InSb0.125As0.875/AlSb0.1875As0.8125 heterojunction, (110) orientation, at the in-plane lattice constant of InAs0.625P0.375 | ML-HSE06 + SOC (remark: this method failed a lab check) | valence-band edge of InAs0.875Sb0.125 above that of AlAs0.8125Sb0.1875 0.4 eV
non-crystalline ZnO–HfO2 (61 mol% ZnO, 39 mol% HfO2) | ML-r2SCAN+rVV10 (remark: a learned potential made the glass) | density (d) 7.4 g/cc
amorphous Co51P30H9N10 at 2.162 g/cm³ | ML-r2SCAN+rVV10 (remark: a learned potential made the glass) | E 150 GPa
Si4Bi8S5O15 [P3m1], (11-22) surface | ML-r²SCAN | ionisation energy 5.4 eV